Estimates, from a fitted model

# ML-estimated C12 [gigapascals]; ML-estimated total thermal conductivity [W/(cm K)]; ML-estimated formation enthalpy [eV atom⁻¹]; ML-estimated shear modulus μ [GPa]
Fe3As: 110 0.082 -0.13 48.9
LiBrO$_{3}$: 19 0.0143 -0.74 19.4
thallium cesium calcium fluoride Tl$_{0.2}$Cs$_{0.8}$CaF$_{3}$: 26 0.0116 -3.6 24.8
rubidium chromium selenide RbCrSe$_{2}$: 27 0.0182 -1.0 28.3
yttrium nickel aluminum carbide YNi$_{2}$Al$_{2}$C: 100 0.210 -0.60 67
Ga3As: 31 0.116 -0.14 33.5
aluminum oxide AlO: 120 0.225 -2.8 66
cadmium silicide Cd$_{0.95}$Si$_{0.05}$: 39 0.463 0.03 18.7
Er-Pt compound ErPt (Pm$\bar{3}$m): 100 0.351 -1.2 41.5
InAsS4: 3.7 0.0206 -0.35 11.8
rubidium magnesium iodide RbMgI$_{3}$ (P6$_{3}$/mmc): 10 0.0052 -1.5 6.7
samarium titanium zinc oxide Sm$_{2}$Ti$_{4}$Zn$_{4}$O$_{15}$: 130 0.0160 -3.0 69
Al-Fe compound Al$_{3}$Fe$_{5}$: 110 0.194 -0.23 73
YFe: 47 0.107 -0.05 32.9
P6/mmm TiZn0.4B1.6: 79 0.452 -0.9 172
Al-Co-V-W compound Al$_{0.8}$Co$_{6.32}$V$_{0.616}$W$_{0.264}$: 150 0.160 -0.12 85
V-Cr compound V$_{0.63}$Cr$_{0.37}$: 140 0.480 -0.04 61
Mn-Sn compound MnSn: 34 0.085 -0.09 42.3
SrCsI3: 7.2 0.0056 -1.9 6.2
Ir0.85Rh0.15: 240 1.36 0.00 207
Al0.8Co6.32W0.8448Te0.0352: 160 0.186 -0.10 98
SnTi$_{0.2}$Si$_{0.8}$O$_{4}$: 70 0.088 -2.5 96
cesium calcium cobalt fluoride Cs$_{7}$Ca$_{2}$Co$_{3}$F$_{17}$: 25 0.0115 -3.1 20.1
Cu4C23: 65 0.66 0.33 69